| Crystal | Method | Remark | Result |
|---|---|---|---|
| GaSb/Si0.75Ge0.25 heterostructure, pseudomorphic on ZnS0.375Te0.625(110) | ML-HSE06 with spin–orbit coupling | this method failed a lab check | conduction band offset Ec(Si0.75Ge0.25) − Ec(GaSb) -0.55 eV |
| ZnS/GaAs0.125P0.875 heterostructure, pseudomorphic on Zn0.375Mg0.625S(001) | ML-HSE06 with spin–orbit coupling | this method failed a lab check | conduction band offset Ec(GaAs0.125P0.875) − Ec(ZnS) -0.01 eV |